Estimated by a model fitted to DFT

Fm-3m ScB12(111)/P-3m1 Mg3Sb2(0001) / ML-predicted r2SCAN+rVV10 (remark: this method failed a lab check: work of separation) / work of separation 1.9 J/m²
interface between Ag(001) and MgCO3(10−14) / ML-predicted r2SCAN+rVV10 (remark: this method failed a lab check: a work of adhesion's change between two substrates) / work of separation 0.5 J/m²
interface between Ta(110) and TiAl-terminated Ti3AlC(001) / ML-predicted r2SCAN+rVV10 (remark: this method has passed no lab check, and failed one on pairs that react) / work of separation 3.6 J/m²
P4/mbm Hf3Ge2(100) on Fm-3m LiF(100) / ML-predicted r2SCAN+rVV10 (remark: this method failed a lab check: work of separation) / work of separation 0.8 J/m²
I4/mcm W2B(101)/Fd-3m ZrMo2(111) / ML-predicted r2SCAN+rVV10 / work of separation 5.7 J/m²
Pm-3n Nb3Te(100)/Fm-3m HfO2(110) / ML-predicted r2SCAN+rVV10 (remark: this method failed a lab check: work of separation) / work of separation 2.6 J/m²
R-3m PtCoO2(01-12) on P63mc AlN(10-10) / ML-predicted r2SCAN+rVV10 (remark: this method failed a lab check: work of separation) / work of separation 1.9 J/m²
Ta(110) on TaSi2(10−11) (C40 structure) / ML-predicted r2SCAN+rVV10 (remark: this method has passed no lab check, and failed one on pairs that react) / work of separation 4.3 J/m²
P63/m Ba4Ta2O9(0001)/Immm Na2PtO2(011) / ML-predicted r2SCAN+rVV10 / work of separation 0.9 J/m²
P21212 Pd7Se4(110)/Pbcm TlF(001) / ML-predicted r2SCAN+rVV10 (remark: this method failed a lab check: work of separation) / work of separation 0.7 J/m²
P63/mmc Co(0001)/Pm-3m ThRh3(111) / ML-predicted r2SCAN+rVV10 / work of separation 3.7 J/m²
C2/m CoGe(100)/R-3c ZnCO3(10-14) / ML-predicted r2SCAN+rVV10 (remark: this method failed a lab check: work of separation) / work of separation 0.5 J/m²
Fm-3m SrS(100)/R-3m CuFeO2(01-12) / ML-predicted r2SCAN+rVV10 / work of separation 0.7 J/m²
Pm-3m LuPd(111) on I4/mmm Sr4P2O(101) / ML-predicted r2SCAN+rVV10 (remark: this method failed a lab check: work of separation) / work of separation 1.6 J/m²
Fm-3m Au(110) on Fd-3m Bi2Ru2O7(110) / ML-predicted r2SCAN+rVV10 / work of separation 1.4 J/m²
Pnma CaSnO3(001)/F-43m AlP(110) / ML-predicted r2SCAN+rVV10 / work of separation 1.9 J/m²
F-43m CdTe(100)/P63/mmc InGaO3(10-12) / ML-predicted r2SCAN+rVV10 / work of separation 0.7 J/m²
Fd-3m C(110)/R-3m BaTiF6(10-10) / ML-predicted r2SCAN+rVV10 / work of separation 0.3 J/m²
Cmcm Y3Ge4(001)/Fm-3m PrH2(110) / ML-predicted r2SCAN+rVV10 / work of separation 1.7 J/m²
Pnma GdScO3(001)/Pnma LaRhO3(100) / ML-predicted r2SCAN+rVV10 / work of separation 3.5 J/m²
interface between Zr(0001) and Pd2Si(11−21) / ML-predicted r2SCAN+rVV10 (remark: this method has passed no lab check, and failed one on pairs that react) / work of separation 3.9 J/m²
Fd-3m ZrMo2(110) on Pnma SrRuO3(010) / ML-predicted r2SCAN+rVV10 / work of separation 4.9 J/m²
Pnma Co2Si(001)/F-43m CdSe(110) / ML-predicted r2SCAN+rVV10 (remark: this method failed a lab check: work of separation) / work of separation 1.6 J/m²
P4/mbm Mo3B2(110)/Fd-3m ZrW2(110) / ML-predicted r2SCAN+rVV10 / work of separation 6.1 J/m²
R-3c LaAlO3(11-20)/Ama2 Sr2SnS4(100) / ML-predicted r2SCAN+rVV10 / work of separation 0.6 J/m²
interface between Pd(111) and LaB6(111) / ML-predicted r2SCAN+rVV10 (remark: this method has passed no lab check, and failed one on pairs that react) / work of separation 3 J/m²
Pnma GdAlO3(001)/I-42d AgAlTe2(110) / ML-predicted r2SCAN+rVV10 / work of separation 1 J/m²
I4/mcm Cr5B3(112)/Im-3m W(100) / ML-predicted r2SCAN+rVV10 / work of separation 5.7 J/m²
P6/mmm NdGa2(0001)/P63/mmc Ti3Al(10-10) / ML-predicted r2SCAN+rVV10 / work of separation 3.3 J/m²
P4/mbm YB4(001)/Pm-3m MgAg(100) / ML-predicted r2SCAN+rVV10 / work of separation 2.5 J/m²
Pm-3m TiIr3(100)/R32 Ni3S2(01-12) / ML-predicted r2SCAN+rVV10 / work of separation 3.8 J/m²
Pnma Ir2Si(010)/P-43m Cu3VSe4(100) / ML-predicted r2SCAN+rVV10 (remark: this method failed a lab check: work of separation) / work of separation 1.4 J/m²